Estimates, from a fitted model

Columns: ML-estimated Debye θ [kelvin]; ML-estimated modulus of compression [gigapascals]; ML-estimated thermal conductivity [W/(m K)]; ML-estimated linear thermal expansion coefficient [ppm/°C]; ML-estimated enthalpy of formation ΔH_f [eV/atom]
Ho₃Al₅ = 365, 81, 14, 13.4, -0.53
Ti₀.₄Ta₀.₆ = 198, 145, 14, 7.3, -0.02
Sc₂Co₃ = 362, 129, 19, 13.1, -0.35
BaLi₂Ca₂Ge₂ = 284, 35.6, 1.3, 19.6, -0.58
Mn5Si0.64P0.36B2 = 587, 167, 9, 11.9, -0.41
DyC3As2 = 325, 77, 15, 10.1, -0.03
Sr₂CuTe₀.₈₈W₀.₁₂O₆ = 393, 129, 2.6, 10.9, -2.20
LuGa₂ (Fd-3m, cubic) = 284, 85, 20, 14.9, -0.62
GeTa₃ = 257, 200, 12, 6.5, -0.24
LaSi₂Rh = 345, 120, 19, 11.1, -0.94
NdCCl₂ = 241, 45.1, 1.8, 19.1, -1.79
SmPtP = 265, 130, 10, 11.3, -1.42
ferrous hydride (P4₂/mnm, tetragonal) = 636, 123, 22, 16.3, 0.00
Ge3AsGa2 = 326, 67, 9, 7.6, -0.17
Na9Tm4Sb3S18 = 270, 38.1, 0.9, 20.8, -1.39
TmRhPb = 211, 109, 10, 13.1, -0.73